{"compound": "MgPt₃O₆", "space_group": "Cmmm", "system": "Cl incorporated on the O sublattice (Cl(O))", "method": "ML-r²SCAN with HSE06 band edges", "remark": "further charges may be stable", "trap level E_t − E_v (0/-1) [eV]": 1.0}
{"compound": "FeF₃", "space_group": "Pnma", "system": "interstitial Fe (Feᵢ)", "method": "ML-HSE", "remark": "further charges may be stable", "trap level E_t − E_v (0/-1) [eV]": 5.3}
{"compound": "Ag₂InGaTe₄", "space_group": "I-4", "system": "Cu incorporated on the Te sublattice (Cu(Te))", "method": "ML-HSE", "remark": "further charges may be stable", "trap level E_t − E_v (0/-1) [eV]": 0.6}
{"compound": "Be15NiO16", "space_group": "P1", "system": "Sb on Ni's site", "method": "ML-HSE", "remark": "further charges may be stable", "trap level E_t − E_v (0/-1) [eV]": 4.1}
{"compound": "Ba₃Al₄O₉", "space_group": "P-1", "system": "N incorporated on the O sublattice (N(O))", "method": "ML-DD-RSH-CAM", "remark": "further charges may be stable", "trap level E_t − E_v (0/-1) [eV]": 4.1}
{"compound": "Cu₂MgGeTe₂Se₂", "space_group": "C2", "system": "Mg vacancy defect (Vac(Mg))", "method": "ML-r²SCAN+rVV10 with HSE06 band edges", "remark": "further charges may be stable", "trap level E_t − E_v (0/-1) [eV]": 0.0}
{"compound": "Al₄ZrO₈", "space_group": "C2/m", "system": "antisite Al on the Zr sublattice (Al(Zr))", "method": "ML-r²SCAN with HSE06 band edges", "remark": "further charges may be stable", "trap level E_t − E_v (0/-1) [eV]": 1.7}
{"compound": "LaOF", "space_group": "P4/nmm", "system": "O on F's site", "method": "ML-DD-RSH-CAM", "remark": "further charges may be stable", "trap level E_t − E_v (0/-1) [eV]": 2.3}
{"compound": "Sr7Hf(BO3)6", "space_group": "R-3", "system": "Be on B's site", "method": "ML-HSE", "remark": "further charges may be stable", "trap level E_t − E_v (0/-1) [eV]": 1.3}
{"compound": "RaLiGe7Se13F5", "space_group": "P-1", "system": "interstitial F", "method": "ML-r²SCAN with HSE06 band edges", "remark": "further charges may be stable", "trap level E_t − E_v (0/-1) [eV]": 1.0}
{"compound": "BaMg(ZrO3)2", "space_group": "R-3c", "system": "Li on Mg's site", "method": "ML-HSE", "remark": "further charges may be stable", "trap level E_t − E_v (0/-1) [eV]": 0.7}
{"compound": "ZnSbO3F", "space_group": "P-1", "system": "F vacancy", "method": "ML-DD-RSH-CAM", "remark": "further charges may be stable", "trap level E_t − E_v (0/-1) [eV]": 4.9}